Task: estimate the ML-r²SCAN result for trigonal HfNi2Sb2Sc5Sn3 (P31m).
Answer: Drude plasma frequency 2.0 eV

Task: estimate the ML-r2SCAN+rVV10 with HSE06 band edges result for orthorhombic perovskite NdScO3(001) grown on orthorhombic SrZrO3(001) (remark: 4f levels left out).
Answer: hole barrier from the film into the substrate 0.4 eV

Q: What does ML-r2SCAN+rVV10 give for tetragonal Pt2Si(101) deposited on cubic CdSe(110) (remark: this method failed a lab check)?
A: The interfacial work of separation is 1.1 J m⁻².

Task: estimate the ML-PBE0 result for double perovskite Ba2LuO6Ta.
Answer: static dielectric constant κ 37

Task: estimate the ML-r²SCAN result for monoclinic AgF4In (C2/c).
Answer: CBM effective mass 0.5 m_0

Task: estimate the ML-r²SCAN result for Zr in Pt at 400 K.
Answer: ΔG_seg (bulk → GB) -0.3 eV

Task: estimate the ML-r2SCAN+rVV10 result for triclinic C16H4Pt10Te4 (P-1).
Answer: CBM effective mass 0.7 m_0

Task: estimate the ML model of an optimally tuned hybrid with spin-orbit coupling result for orthorhombic AlBaIn3N6Th (Pcca).
Answer: estimated electronic band gap 2.2 eV

Q: What does ML-r2SCAN+rVV10 with HSE06 band edges give for Hf(0001) on Y2O3(110) (bixbyite type)?
A: The n-type SBH is 1.3 eV.

Task: estimate the ML-r2SCAN on a learned potential's paths result for vacancy-mediated In self-diffusion in tetragonal Hf3InPd4 (P4/mmm) (path: the easiest).
Answer: migration energy barrier 1.2 eV

Task: estimate the ML-r2SCAN+rVV10 result for rhombohedral As9Ba3Eu2Yb (R-3m).
Answer: ΔH_f -1.1 eV/atom

Task: estimate the ML-r²SCAN result for monoclinic HMg4N10Sc5Sn2 (Pc).
Answer: shear modulus G 86 GPa

Q: What does ML-r2SCAN+rVV10 with HSE06 band edges give for a Cu(110) contact to monolayer ZrS2 (remark: this method failed a lab check)?
A: The n-type SBH is 0.4 eV.

Q: What does ML-r2SCAN+rVV10 give for ilmenite-type CaSnO3(01-12) deposited on fcc Cu(100), coincidence cell 4 (remark: this method failed a lab check)?
A: The interfacial work of separation is 1.5 J m⁻².

Task: estimate the ML-r2SCAN+U+rVV10 result for a pair of Co_Te and Te_Co antisite defects in orthorhombic CoO6TeW (P21212) (charge: 0).
Answer: total energy change on exchanging the positions of two nearby atoms 2.1 eV

Task: estimate the ML-r2SCAN with HSE06 band edges result for a Ga vacancy defect (Vac(Ga)) in tetragonal GaGeLiS4 (I-4) (in the growth that favours it most) (remark: further charges may be stable).
Answer: formation energy for E_F in the middle of the band gap 2.3 eV

Q: What does ML-r2SCAN+rVV10 give for bilayer MgCl2 (space group 164) (remark: this method failed a lab check)?
A: The work of adhesion is 0.17 J m⁻².

Q: What does ML-r2SCAN+rVV10 with HSE06 band edges give for Im-3m V(110) on Cmc21 SrBi2Ta2O9(100) (remark: this method failed a lab check)?
A: The n-type SBH is 0.8 eV.

Q: What does ML-r2SCAN+rVV10 give for rhombohedral AtLaS (R-3m)?
A: The CBM effective mass is 1.6 m_0.

Q: What does ML-r2SCAN+rVV10 with HSE06 band edges give for an orthorhombic PtSi(100) contact to hexagonal PbI2(0001) [4H polytype] (remark: this method failed a lab check)?
A: The n-type SBH is 0.1 eV.

Q: What does ML-r2SCAN+rVV10 give for a pair of Bi_Sc and Sc_Bi antisite defects in cubic BiSc (Fm-3m) (charge: 0)?
A: The total energy change on exchanging the positions of two nearby atoms is 7.0 eV.

Task: estimate the ML-r2SCAN+rVV10 result for a (0 1 0)-oriented surface of monoclinic Cs3HO2 (P21/c).
Answer: ionisation energy 2.0 eV

Task: estimate the ML-r²SCAN result for a (20-21)-oriented surface of trigonal KO3Zn (P-31m).
Answer: ionisation energy 3.6 eV

Task: estimate the ML-r²SCAN result for LiAgI2O8 (R3m) (at 300 K).
Answer: lattice thermal conductivity without isotope scattering 0.9 W m-1 K-1

Q: What does an ML model of a learned potential give for amorphous 91.2SiO2-3.6Ta2O5-5.2SrO (mol%)?
A: The ρ_mass is 2.7 g/cc.

Q: What does ML-r²SCAN give for a (1 0 1)-oriented surface of orthorhombic CdF5In (Immm) (from the bulk band edges)?
A: The ionisation energy is 9.0 eV.

Task: estimate the ML-HSE result for orthorhombic O32Sn3TcZr12 (Fmm2).
Answer: high-frequency dielectric constant ε_∞ 4.6

Task: estimate the ML-HSE06, on the structure from r2SCANh result for eulytite (Bi4O12Si3).
Answer: ion-clamped dielectric constant from the HSE06 hybrid functional 3.7

Task: estimate the ML-RPBE result for a (0 2 1)-oriented surface of monoclinic Cd2Mg2P3Pt6Sn18 (P2).
Answer: chlorine adsorption energy calculated with the RPBE functional -1.1 eV

Task: estimate the ML-r2SCAN+U result for trigonal O6SrTaU (P-31c).
Answer: CBM effective mass 13 m_0

Task: estimate the ML-r²SCAN result for the (0001) surface of Cs7Mg2Ag2 (R-3c).
Answer: work function Φ 2.0 eV

Q: What does ML-r²SCAN give for the (30-31) surface of Ti8BeB15 (P-6m2)?
A: The H adsorption energy (r2SCAN) is -1.1 eV.